Values estimated by a neural network for known or invented materials (not simulated directly)

| formula | space group | method | remark | result |
|---|---|---|---|---|
| Cu1 Ga1 Mn1 | No. 189 | ML-DFT-r2SCAN | - | shear modulus 54 GPa |
| glassy 79SiO2-21BaO (mol%) | - | ML-r2SCAN+rVV10 | a learned potential made the glass | Young's modulus 56 GPa |
| amorphous SiO2/HfO2 with a mixed-oxide dipole layer (50% La, 50% Ti) | - | ML-DFT-r2SCAN | a learned potential made the glass; this method failed a lab check; the HfO2 is largely crystalline | threshold shift -0.355 V |
| amorphous SiO2/HfO2 with a mixed-oxide dipole layer (50% Nb, 50% Th) | - | ML-DFT-r2SCAN | a learned potential made the glass; this method failed a lab check; the HfO2 is largely crystalline | threshold shift -0.220 V |